Rough figures, taken from calculations and perturbed at random.

In this work, the E_bind (neutral defects, positive if bound) for a Se–Sn defect pair (Se_Si–Sn_Si) in diamond cubic Si at the approximate DFT-HSE06 level is about 0.39 eV.
Here the E_bind (neutral defects, positive if bound) for a C–vacancy defect pair (C_N–V_N) in h-BN (remark: C_N–v_N(0) has rearranged away from the named sites) is given by approximate DFT-HSE06 as 2.73 eV.
Note that the approximate DFT-HSE06 E_bind (neutral defects, positive if bound) for P on Si's site next to interstitial O in 4H-SiC (P63mc) is 0.29 eV.
With the approximate DFT-HSE06 functional, the E_bind (neutral defects, positive if bound) for an Al–H defect pair (Al_Zr–H_i) in HfZrO4 (Pc, monoclinic, an ordered alloy) works out to 4.75 eV.
For Pt on Si's site next to Zn on Si's site in diamond cubic Si (Fd-3m), approximate DFT-HSE06 gives the E_bind (neutral defects, positive if bound) as 2.82 eV.
Turning to a Be–vacancy defect pair (Be_Al–V_As) in zinc-blende AlAs, the approximate DFT-HSE06 E_bind (neutral defects, positive if bound) amounts to 2.21 eV.
Q: What is the approximate DFT-HSE06 E_bind (neutral defects, positive if bound) for a F–Na defect pair (F_O–Na_Sr) in antiferrodistortive SrTiO3 (remark: sensitive to the host's soft mode; the perfect host can distort, which the reference lacks)? A: 2.74 eV.
For the E_bind (neutral defects, positive if bound) for B on Ga's site next to Zn on Ga's site in wurtzite GaN (P63mc), the approximate DFT-HSE06 value is 0.34 eV.
Within approximate DFT-HSE06, the E_bind (neutral defects, positive if bound) for a Ba–Lu defect pair (Ba_Hf–Lu_Hf) in monoclinic HfO2 (remark: the host may rearrange around Ba_Hf–Lu_Hf(0); the host may rearrange around Ba_Hf(0)) comes to about 0.67 eV.
